Rough figures, taken from calculations and perturbed at random

* HfO2 in Pca21, Y on Hf's site next to Zr on Hf's site: approximate HSE (0/+1) thermodynamic transition level above the valence band edge 0.41 eV
* 4H-CSi, F–F defect pair (F$_{\mathrm{C}}$–F$_{\mathrm{i}}$): approximate HSE pairing energy for F$_{\mathrm{C}}^{•••}$ + F$_{\mathrm{i}}$′ ⇌ (F$_{\mathrm{C}}$–F$_{\mathrm{i}}$)$^{••}$ (energy released on pairing) 5.14 eV
* hexagonal GaN, C–H defect pair (C$_{\mathrm{N}}$–H$_{\mathrm{i}}$): approximate HSE pairing energy for neutral defects (energy released on pairing) 4.09 eV
* alpha-Al2O3 in R-3c, La on Al's site next to interstitial Cu: approximate HSE (remark: the host may rearrange around La_Al–Cu_i(-1)) (-1/+1) thermodynamic transition level above the valence band edge 6.98 eV
* m-O$_{2}$Zr, Al–C defect pair (Al$_{\mathrm{Zr}}$–C$_{\mathrm{O}}$): approximate HSE pairing energy for Al$_{\mathrm{Zr}}$′ + C$_{\mathrm{O}}^{••}$ ⇌ (Al$_{\mathrm{Zr}}$–C$_{\mathrm{O}}$)$^{•}$ (energy released on pairing) 2.59 eV
* cubic Y2O3 in Ia-3, Hf on Y's site next to Si on Y's site: approximate HSE pairing energy for Hf$_{\mathrm{Y}}^{•}$ + Si$_{\mathrm{Y}}^{••}$ ⇌ (Hf$_{\mathrm{Y}}$–Si$_{\mathrm{Y}}$)$^{•••}$ (energy released on pairing) -0.6 eV
* low quartz (O$_{2}$Si), C–Ge defect pair (C$_{\mathrm{O}}$–Ge$_{\mathrm{Si}}$): approximate HSE (remark: C_O–Ge_Si can rearrange into a lower defect) (-2/-1) thermodynamic transition level above the valence band edge 5.64 eV
* diamond cubic Si in No. 227, Sb–vacancy pair (E center) (Sb$_{\mathrm{Si}}$–V$_{\mathrm{Si}}$): approximate HSE pairing energy for neutral defects (energy released on pairing) 1.92 eV